ML-HSE06, on the structure from r2SCAN gives SrGaSbO5 (space group No. 15) an ε_inf of 3.36.